At the ML-r²SCAN with hybrid band edges level, the Si/Pr$_2$Si$_2$O$_7$ interface (remark: a learned potential made the glass; this method failed a lab check; 4f levels left out) shows a conduction band offset E$_c$(insulator) − E$_c$(semiconductor) of 2.3 eV.